Estimated by a model fitted to DFT

{"formula": "BaWO4 (001)–Na (110) interface", "xc": "estimated r²SCAN+rVV10", "remark": "this method failed a lab check: a work of adhesion's change between two substrates", "ideal work of separation (W_sep) [J/m2]": 0.47}
{"formula": "I4/mmm MoSi2(101) on Fm-3m KBr(110)", "xc": "estimated r²SCAN+rVV10", "remark": "this method failed a lab check: work of separation", "separation work [J/m2]": 0.38}
{"formula": "hexagonal LiPd (10-10) covered by cubic SrMg (100)", "xc": "estimated r²SCAN+rVV10", "separation work [J/m2]": 2.82}
{"formula": "R-3m HgIn(11-20) on Imm2 SrSi6N8(110)", "xc": "estimated r²SCAN+rVV10", "remark": "this method failed a lab check: work of separation", "separation work [J/m2]": 1.81}
{"formula": "rhombohedral RbHoSe2 (10-11) covered by D0a Cu3Al (100)", "xc": "estimated r²SCAN+rVV10", "remark": "this method failed a lab check: work of separation", "separation work [J/m2]": 0.69}
{"formula": "rhombohedral Bi (0001) covered by tetragonal Y2BiO2 (101)", "xc": "estimated r²SCAN+rVV10", "separation work [J/m2]": 0.51}
{"formula": "tetragonal Mo2N (001) covered by tetragonal Ta4N5 (100)", "xc": "estimated r²SCAN+rVV10", "separation work [J/m2]": 2.8}
{"formula": "orthorhombic AlInN2 (100) [wurtzite (11-20)] covered by tetragonal BaWO4 (001)", "xc": "estimated r²SCAN+rVV10", "separation work [J/m2]": 1.79}
{"formula": "rhombohedral La4Ti3O12 (01-12) covered by rhombohedral NaRhO2 (0001)", "xc": "estimated r²SCAN+rVV10", "separation work [J/m2]": 1.15}
{"formula": "cubic SrCl2 (110) covered by tetragonal Ni3P (110)", "xc": "estimated r²SCAN+rVV10", "remark": "this method failed a lab check: work of separation", "separation work [J/m2]": 0.55}
{"formula": "hexagonal Hf3Al3C5 (0001) covered by B2 SmRh (100)", "xc": "estimated r²SCAN+rVV10", "separation work [J/m2]": 3.96}
{"formula": "cubic YP (100) covered by CsCl-type PrMg (100)", "xc": "estimated r²SCAN+rVV10", "separation work [J/m2]": 1.66}
{"formula": "rhombohedral Cs2O (0001) covered by cubic Cs2PbCl6 (111)", "xc": "estimated r²SCAN+rVV10", "separation work [J/m2]": 0.58}
{"formula": "Pm-3m SrMg(111) on P312 SrGeTeO6(0001)", "xc": "estimated r²SCAN+rVV10", "remark": "this method failed a lab check: work of separation", "separation work [J/m2]": 1.52}
{"formula": "P42/mnm Ti2N(110) on Cmcm Pd3Te2(010)", "xc": "estimated r²SCAN+rVV10", "separation work [J/m2]": 3.6}
{"formula": "NaCl-type NaI (110) covered by fcc Cu (111)", "xc": "estimated r²SCAN+rVV10", "remark": "this method failed a lab check: work of separation", "separation work [J/m2]": 0.58}
{"formula": "orthorhombic InI (001) covered by tetragonal RbAlF4 (100)", "xc": "estimated r²SCAN+rVV10", "separation work [J/m2]": 0.35}
{"formula": "tetragonal BaNb4O6 (001) covered by hexagonal WC (10-10)", "xc": "estimated r²SCAN+rVV10", "separation work [J/m2]": 2.71}
{"formula": "SrVO3 (110)–Pt3Sn (111) interface", "xc": "estimated r²SCAN+rVV10", "remark": "this method has passed no lab check, and failed one on pairs that react", "ideal work of separation (W_sep) [J/m2]": 0.9}
{"formula": "ilmenite-type CaSnO3 (0001) covered by t-ZrO2 (001)", "xc": "estimated r²SCAN+rVV10", "separation work [J/m2]": 0.72}
{"formula": "orthorhombic PtO2 (010) covered by trigonal Ho2O2Se (01-11)", "xc": "estimated r²SCAN+rVV10", "separation work [J/m2]": 1.95}
{"formula": "tetragonal GeO2 (110) covered by face-centered cubic Pd (110)", "xc": "estimated r²SCAN+rVV10", "remark": "this method failed a lab check: work of separation", "separation work [J/m2]": 1.38}
{"formula": "P4/mbm Nb3Si2(100) on Pm-3m HoRh(110)", "xc": "estimated r²SCAN+rVV10", "separation work [J/m2]": 3.3}
{"formula": "Fm-3m Ni(111) on Fm-3m SnTe(100)", "xc": "estimated r²SCAN+rVV10", "remark": "this method failed a lab check: work of separation", "separation work [J/m2]": 2.08}
{"formula": "I41/amd HfSiO4(100) on P-3m1 TiS2(0001)", "xc": "estimated r²SCAN+rVV10", "separation work [J/m2]": 0.33}
{"formula": "cubic RbF (100) covered by tetragonal TiAl (101)", "xc": "estimated r²SCAN+rVV10", "remark": "this method failed a lab check: work of separation", "separation work [J/m2]": 0.61}
{"formula": "cubic InAs (111)A covered by tetragonal CuAl2 (110)", "xc": "estimated r²SCAN+rVV10", "remark": "this method failed a lab check: work of separation", "separation work [J/m2]": 1.55}
{"formula": "orthorhombic LaScO3 (100) covered by tetragonal SnO2 (100)", "xc": "estimated r²SCAN+rVV10", "separation work [J/m2]": 2.35}
{"formula": "Pm-3m VRh3(110) on Pm-3m LuMg(111)", "xc": "estimated r²SCAN+rVV10", "separation work [J/m2]": 4.88}
{"formula": "Im-3m Mo(110) on P63/mcm Hf5Ge3(10-10)", "xc": "estimated r²SCAN+rVV10", "separation work [J/m2]": 4.95}
{"formula": "rock salt-type TaN (001)–Nb (110) interface", "xc": "estimated r²SCAN+rVV10", "remark": "this method has passed no lab check, and failed one on pairs that react", "ideal work of separation (W_sep) [J/m2]": 3.28}
{"formula": "BiOCl (001)–Mo (110) interface", "xc": "estimated r²SCAN+rVV10", "remark": "this method failed a lab check: a work of adhesion's change between two substrates", "ideal work of separation (W_sep) [J/m2]": 0.77}